A machine-learned model estimated all of the following values to approximate the stated functional; they are not calculations or measurements. Some random noise has been added.

Question: For an extra Cl atom between lattice sites at the junction of Rh2Si and SiGe(001) (remark: an idealized interface), what is the dopant segregation energy (positive if the dopant prefers the semiconductor interior to every interface site) in surrogate r2SCAN? Answer: about -2.1 eV.
For reference, the surrogate HSE06 binding energy (separated minus paired, all defects neutral) for the nearest-neighbour pair of H at an interstitial site and one Fe atom in place of a host Si atom in Si is 2.1 eV.
The defect-pair binding energy (all species neutral, positive for attraction) obtained with surrogate HSE06 for Zr at an interstitial site directly beside the As-on-C substitution in 4H-SiC is 0.5 eV.
Going by surrogate r2SCAN, the relaxed separation work (lower of the values for leaving the impurity on the film or on the substrate) for Ag(111) deposited over 1.1e15 atoms/cm² of S on rock salt-type SrO(001) (remark: not checked against measurements) should be 0.4 J/m².
Surrogate r2SCAN+rVV10 predicts the interfacial work of separation for Ni(111)/baddeleyite-type HfO2(001) with 12.6 atoms of Mg per square nanometre between film and substrate (remark: this method failed a lab check: a work of adhesion's change between two substrates) to be 1.5 J/m².
Surrogate r2SCAN+rVV10 | Cr(110) bonded to ZrO2(111) (baddeleyite structure) with Cl at a dose of 6.1e14 cm^-2 in between (remark: this method failed a lab check: a work of adhesion's change between two substrates) | film-substrate work of separation (including relaxation, with the impurity remaining on the surface where it is more stable) | 0.53 J/m2
Surrogate HSE06 | In on the Ge sublattice and the Cr_Si substitutional defect on neighbouring sites in SiGe, ordered as zinc blende (the real alloy is random) | neutral complex binding energy | about 0.52 eV
As for the TiN(001)/ZrO2(-111) (baddeleyite structure) interface with O impurities at 1.1e15 cm⁻² (remark: not checked against measurements), the interfacial work of separation with surrogate r2SCAN comes out at 0.05 J/m².
Note that the surrogate HSE06 pair binding strength (energy by which the neutral pair lies below its separate neutral constituents) for a complex of Ni occupying one Ti site and a single Sr vacancy at nearest-neighbour separation in SrTiO3 (I4/mcm) is 0.0 eV.
